Properties predicted by machine learning for real and hypothetical materials (not simulated directly).

At the ML-r2SCAN level, LuSc6Be2B11Ru4 (space group R3) shows a spectral width of the hyperbolic regime of 0.000 eV.
According to ML-r2SCAN, LaPt2Si2 (space group P21/c) has a spectral width of the hyperbolic regime of 0.000 eV.
According to ML-r2SCAN, Si5Zn (space group Cmmm) has a spectral width of the hyperbolic regime of 0.001 eV.
At the ML-r2SCAN level, V36Ni11Ag2Mo3Pd8 (space group Pm) shows a spectral width of the hyperbolic regime of 0.000 eV.
According to ML-r2SCAN+rVV10, HgIn2O2 (space group P21/m) has a spectral width of the hyperbolic regime of 1.001 eV.
At the ML-r2SCAN level, HfZr4ScZn5Ga2 (space group P4mm) shows a spectral width of the hyperbolic regime of 0.000 eV.
According to ML-r2SCAN, HfRu7 (space group I4/mmm) has a spectral width of the hyperbolic regime of 0.000 eV.
At the ML-r2SCAN level, ScGa3FeBi2 (space group I222) shows a spectral width of the hyperbolic regime of 0.000 eV.
At the ML-r2SCAN level, ZrMn3Zn3Ir4Pt6 (space group R3m) shows a spectral width of the hyperbolic regime of 0.000 eV.
At the ML-r2SCAN level, MnCo2Al3 (space group P4/mmm) shows a spectral width of the hyperbolic regime of 0.000 eV.
At the ML-r2SCAN level, CrOs3B8 (space group P63/mmc) shows a spectral width of the hyperbolic regime of 0.000 eV.
At the ML-r2SCAN level, Co3Se8 (space group Cm) shows a spectral width of the hyperbolic regime of 0.004 eV.
According to ML-r2SCAN, Al3VAgSn8Rh2 (space group P2/m) has a spectral width of the hyperbolic regime of 0.000 eV.
According to ML-r2SCAN, LaPt5Co2 (space group Immm) has a spectral width of the hyperbolic regime of 0.000 eV.
At the ML-r2SCAN level, W3Cd (space group P63/mmc) shows a spectral width of the hyperbolic regime of 0.000 eV.
According to ML-r2SCAN, ZrAlInH9 (space group P4/mmm) has a spectral width of the hyperbolic regime of 0.323 eV.